Please note that all values here are machine-learned estimates of the indicated method's results, not actual calculations or measurements. Some random noise has been added.

The estimated HSE06 result for the pair binding energy (neutral defects, > 0 is attractive) of the scandium–hydrogen complex (Sc_Mg–H_i) in MgO is 2.6 eV.
Going by estimated HSE06, the trapping energy (energy released when the neutral cluster binds one more neutral interstitial) for the defect in germanium made by adding a single Co interstitial to the dopant-decorated vacancy PV should be 3.6 eV.
The estimated r2SCAN functional places the relaxed separation work for the Nb(110)-on-TiN(110) interface carrying 2.3e14 atoms/cm² of Al (remark: not checked against measurements) at 3.5 J m-2.
The estimated r2SCAN data give the segregation energy (negative when the best interface site is more stable than a site inside the semiconductor) for Sn (white tin) on SiGe(110) with interstitial Sc at the interface (remark: an idealized interface) as -1.9 eV.
We report the estimated HSE06 binding energy (positive if they attract) (between neutral defects) for the hafnium–tellurium complex (HfSi–TeC) in 4H-carborundum as about 0.6 eV.
The estimated r2SCAN+rVV10 relaxed work of adhesion for a film of Pd(111) on Pt-terminated PtCoO₂(0001) with 0.29 ML of H at the interface (remark: this method has passed no lab check, and failed one on pairs that react) is 4.03 J m-2.
Next is a single H interstitial at the NiSi₂/Si(110) interface (remark: an idealized interface), where estimated r2SCAN puts the segregation energy per atom (most stable interface position minus a position inside the semiconductor) at about -1.0 eV.
For the 1NN complex of C on the W sublattice with a single Pd adatom in WS₂ monolayer (remark: all defects neutral), the pairwise binding energy at the estimated HSE06 level of theory is 3.5 eV.
Method: estimated r2SCAN; property: interface segregation energy (referenced to the dopant inside the semiconductor, negative if the best interface site attracts it); structure: the P-on-Ge substitution at the interface between a-Sc₀.₉Si₀.₁O₁.₅₅ and Ge(100) (remark: an idealized interface; a learned potential made the glass); value: -1.23 eV.
Estimated HSE06 puts the total vacancy-dopant binding energy for a cluster of one B and three Ga substituted next to a vacancy in diamond cubic Si (Fd-3m) (remark: all defects neutral) at 4.56 eV.
Turning to the As_{Ge}–Y_{Ge} pair in zinc-blende SiGe (ordered alloy structure), the estimated HSE06 E_b (neutral defects, > 0 is attractive) amounts to 1.3 eV.
The predicted work of separation after relaxation for Cu(111) on Pd₂Si(101̄1) with a sheet density of 4.7e14 N atoms per cm² trapped beneath the film (remark: this method has passed no lab check, and failed one on pairs that react), using estimated r2SCAN+rVV10, is 2.4 J m-2.
The estimated HSE06 data give the binding energy (positive if they attract) (between neutral defects) for interstitial Pt next to interstitial Ti in zinc-blende GaP (F-43m) as 1.52 eV.
Note on TiN(001) on CaF₂(110) with an amount of N equivalent to 1/4 ML trapped beneath the film (remark: this method failed a lab check: a work of adhesion's change between two substrates): relaxed work of separation (impurity left on the energetically preferred surface) with estimated r2SCAN+rVV10 is 0.8 J m-2.
Within the estimated HSE06 approximation, the complex binding energy for neutral pair from neutral constituents (> 0 is attractive) for the F_Ge–Fe_Ge pair in α-Ge takes the value about 1.57 eV.
According to estimated HSE06, the complex binding energy for neutral defects (energy cost of separating the pair) for the (Coᵢ–Tiᵢ) defect complex in Si-I equals 1.5 eV.
Checked the estimated r2SCAN relaxed separation work (lower of the values for leaving the impurity on the film or on the substrate) for an interface holding H at 8.0 atoms per nm² between Pt(001) and IrO₂(110) (remark: not checked against measurements) and got about 0.69 J m-2.
